Machine-learning estimates, not calculations

hexagonal Re (0001) on top of face-centered cubic Ni (100) | ML-r²SCAN+rVV10 | work of separation: 5.46 J/m²
I4/mcm RbN3(001) on P4/nmm SrHBr(001) | ML-r²SCAN+rVV10 | work of separation: 0.42 J/m²
cubic Nb₃Pt (100) on top of tetragonal NbPd₃ (001) | ML-r²SCAN+rVV10 | work of separation: 4.73 J/m²
R-3c Zr3O(10-11) on Pnma Ni2Si(001) | ML-r²SCAN+rVV10 | work of separation: 4.09 J/m²
orthorhombic Ti₃B₄ (001) on top of tetragonal TaAs (001) | ML-r²SCAN+rVV10 | work of separation: 3.68 J/m²
HfO₂ (010) [Pbca] on top of SiO₂ (001) [P4₁2₁2] | ML-r²SCAN+rVV10 | work of separation: 3.45 J/m²
P4/mmm TiAl(001) on Fm-3m Ir2P(111) | ML-r²SCAN+rVV10 | work of separation: 5.13 J/m²
B2 TiRe (100) on top of trigonal Sb₂Te (0001) | ML-r²SCAN+rVV10 | work of separation: 2.83 J/m²
Pm-3m TbHg(110) on Fm-3m Be2C(111) | ML-r²SCAN+rVV10 (remark: this method failed a lab check: work of separation) | work of separation: 1.38 J/m²
P-31c Ti3O(10-10) on P63/mmc Nb2AlC(0001) | ML-r²SCAN+rVV10 | work of separation: 4.09 J/m²
I4/mcm Hf2Si(101) on Pnma NiGe(001) | ML-r²SCAN+rVV10 | work of separation: 3.29 J/m²
cubic ZrRh₃ (110) on top of C15 YRh₂ (100) | ML-r²SCAN+rVV10 | work of separation: 3.95 J/m²
hexagonal Zr₅Si₃ (0001) on top of hexagonal V₂AlC (0001) | ML-r²SCAN+rVV10 | work of separation: 4.55 J/m²
tetragonal AgTcO₄ (101) on top of monoclinic GdNbO₄ (110) | ML-r²SCAN+rVV10 | work of separation: 1.42 J/m²
orthorhombic CaAg (001) on top of cubic antiperovskite Ca₃PN (110) | ML-r²SCAN+rVV10 (remark: this method failed a lab check: work of separation) | work of separation: 1.02 J/m²
hexagonal InGaO₃ (10-10) on top of rhombohedral NaYS₂ (0001) | ML-r²SCAN+rVV10 | work of separation: 0.67 J/m²
fcc Au (100) on top of cubic TmAu (100) | ML-r²SCAN+rVV10 | work of separation: 3.41 J/m²
fcc Pt (111) on top of cubic Mo₃Ge (100) | ML-r²SCAN+rVV10 | work of separation: 4.64 J/m²
Pm-3m FeNi3(111) on Cmcm TiSi2(010) | ML-r²SCAN+rVV10 | work of separation: 4.37 J/m²
Fddd RuGa2(010) on P42/mnm TiO2(100) | ML-r²SCAN+rVV10 | work of separation: 0.8 J/m²
I41/a ZrGeO4(001) on Fm-3m MgO(100) | ML-r²SCAN+rVV10 | work of separation: 0.73 J/m²
Pm-3n Nb3Sn(100) on Im-3m Na(110) | ML-r²SCAN+rVV10 | work of separation: 1.22 J/m²
tetragonal SnO (001) on top of stannite Ag₂ZnSnS₄ (001) | ML-r²SCAN+rVV10 | work of separation: 0.64 J/m²
fcc Rh (111) on top of hexagonal MoS₂ (0001) | ML-r²SCAN+rVV10 (remark: this method failed a lab check: work of separation) | work of separation: 1.67 J/m²
cubic AlP (111)A on top of trigonal SnSe₂ (0001) | ML-r²SCAN+rVV10 | work of separation: 0.66 J/m²
Fm-3m TbTe(100) on Pnma BiF3(010) | ML-r²SCAN+rVV10 (remark: this method failed a lab check: work of separation) | work of separation: 1.24 J/m²
orthorhombic AuSn₄ (001) on top of rhombohedral Sb₂Te₃ (0001) | ML-r²SCAN+rVV10 (remark: this method failed a lab check: work of separation) | work of separation: 0.39 J/m²
Sc(0001) on MgO(110) (rock salt structure) | ML-r²SCAN+rVV10 (remark: this method failed a lab check: a work of adhesion's change between two substrates) | work of separation: 2.44 J/m²
HfGeO₄ (112) (scheelite structure)/Cu₃Au (111) interface | ML-r²SCAN+rVV10 (remark: this method failed a lab check: a work of adhesion's change between two substrates) | work of separation: 1.54 J/m²
rhombohedral HgIn (10-14) on top of cubic CrN (100) | ML-r²SCAN+rVV10 (remark: this method failed a lab check: work of separation) | work of separation: 0.94 J/m²
orthorhombic LaAsTe (101) on top of orthorhombic BiF₃ (010) | ML-r²SCAN+rVV10 | work of separation: 0.85 J/m²
cubic BAs (110) on top of B1 KI (110) | ML-r²SCAN+rVV10 | work of separation: 0.43 J/m²